Properties predicted by machine learning for materials that may not exist:

| Crystal | Space group | Case | Method | Remark | Result |
|---|---|---|---|---|---|
| Be7AlAsTe7 | Pmm2 | - | ML-r2SCAN+rVV10 | - | hole mass 0.4 m_e |
| ZnAg3Sb2F14 | Cm | - | ML-HSE06 | - | predicted band gap 0.2 eV |
| GdHf6CoNi4Ru4 | P4mm | - | ML-r²SCAN | - | plasma frequency 3.4 eV |
| Pm-3m Cu3Au(111) on Pnma MoO3(100) | - | - | ML-r2SCAN+rVV10 | this method failed a lab check | work of separation 0.9 J/m² |
| Na2Y7(01-12) surface | P-3m1 | - | ML-r²SCAN | - | work function 3.0 eV |
| melt-quenched amorphous Zr0.69Pb0.25Nb0.06O1.78 | - | - | ML-r2SCAN+rVV10 | a learned potential made the glass | formation energy -3.2 eV/atom |
| RbEuI3 | Cmcm | - | ML-r2SCAN+rVV10 | - | formation energy -1.8 eV/atom |
| IrO2(110) (P42/mnm)/YBO3(100) (Cmcm) | - | - | ML-r2SCAN+rVV10 with HSE06 band edges | this method failed a lab check | electron barrier 4.4 eV |
| Zn0.1875Cd0.8125Se/In0.8125Al0.1875As on ZnS0.3125Te0.6875(001) | - | - | ML-HSE06+SOC | this method failed a lab check | electron barrier from the first layer into the second 0.1 eV |
| Ba2Pt3 | P-3m1 | - | ML-r²SCAN | - | shear modulus 15 GPa |
| Na2LiSc3S6 | Pnc2 | - | ML-r²SCAN | - | mean electron effective mass 0.9 m_e |
| Ga2Ge5Sb6Te12Se2 | R3m | Al interstitial, at the defect's most favorable μ limit | ML-r2SCAN+rVV10 with HSE06 band edges | further charges may be stable | formation energy with Fermi level in mid gap 2.2 eV |
| Ir6Sn5B2 | P-62m | neutral Ir vacancy, at the Ir-rich extreme | ML-r²SCAN | - | formation energy 1.2 eV |
| InGe3N5 | Pm | - | ML-r²SCAN | - | shear modulus 72 GPa |
| sodium zinc antimonide (NaZnSb) | F-43m | - | ML-r²SCAN | - | electronic permittivity 13 |
| melt-quenched amorphous In34S12Te54 | - | - | ML-r2SCAN with HSE06's shift | a learned potential made the glass; this method failed a lab check | predicted Tauc gap 0.9 eV |